Surrogate-model predictions

Within surrogate r2SCAN, interstitially diffusing Ge in the +4 charge state in In2O3 (bixbyite) is found to have a diffusion barrier of 1.48 eV.
O_Te–V_Te pair [0] in CdTe (zinc-blende) was studied in estimated HSE06, where its hopping barrier for long-range diffusion equals 1.76 eV.
Mo(i) in charge state 0 in ZrO2 (P42/nmc) (tetragonal) was studied in ML-HSE06, where its migration energy equals 1.82 eV.
Within ML-predicted r2SCAN, interstitially diffusing As in charge state 0 in GaP (F-43m) (zinc-blende) is found to have a migration barrier of 0.57 eV.
Within surrogate r2SCAN, Se migration by the vacancy mechanism in SiO2 (P3221) (α-quartz, on O's site, paired with a vacancy of O, charge 0) is found to have a migration barrier of 4.95 eV.
Pd interstitial [+2] in bixbyite Sc2O3 was studied in surrogate r2SCAN, where its migration enthalpy equals 1.84 eV.
Within estimated r2SCAN, interstitial Se atoms in charge state 0 in Si3N4 (P63/m) (β-phase) is found to have a kinetic barrier to long-range diffusion of 0.3 eV.
Within ML-r2SCAN, Cr interstitial with charge 0 in BN (P63/mmc) (hexagonal) is found to have an energy barrier for diffusion (excluding formation) of 0.25 eV.
Interstitial Nb diffusion in YOF (R-3m) (rhombohedral, charge +3) was studied in estimated r2SCAN, where its energy barrier for diffusion (excluding formation) equals 2.03 eV.
Within ML-estimated r2SCAN, Ag hopping via vacancies in Rh (Fm-3m) (fcc, on Rh's site, paired with a vacancy of Rh) is found to have a kinetic barrier to long-range diffusion of 1.86 eV.
Within ML-predicted r2SCAN, vacancy-assisted Se on O sites (with V_O), q = +2 in Y3Al5O12 (Ia-3d) (garnet) is found to have a migration barrier of 2.14 eV.
Within ML-estimated r2SCAN, Cd_Hf with a neighbouring V_Hf [-6] in HfO2 (monoclinic) is found to have a rate-limiting migration barrier of 2.36 eV.
C_Co with a neighbouring V_Co in Co (hcp) was studied in surrogate r2SCAN, where its migration barrier equals 0.92 eV.
Within surrogate r2SCAN, Au interstitial with charge +1 in Hf0.5Zr0.5O2 in hafnia's polar orthorhombic form, with Hf and Zr in alternate (001) planes is found to have a migration barrier of 1.3 eV.
Within surrogate r2SCAN, Pd migration by the interstitial mechanism in ZnSe (F-43m) (zinc-blende, charge 0) is found to have a hopping barrier for long-range diffusion of 0.4 eV.
Interstitial ruthenium diffusion in Al2O3 (C2/m) (θ-phase, charge +2) was studied in surrogate r2SCAN, where its migration barrier equals 1.4 eV.